Task: estimate the ML-r2SCAN meta-GGA result for a-InZnWOx (In:Zn:W = 54:37:9) (remark: a learned potential made the glass).
Answer: static dielectric constant 16.6

Q: What does ML-r2SCAN meta-GGA give for amorphous Si44C17H27O12 at 2.388 g/cm³ (remark: a learned potential made the glass)?
A: The static dielectric constant is 9.3.